K₃AsO₃S [R3c, no. 161] / ML-r2SCAN / hole effective mass m_h* 22 m0
Mo₃(AsO₄)₄ [P2₁/c, no. 14] / ML-r2SCAN+U / hole effective mass m_h* 8 m0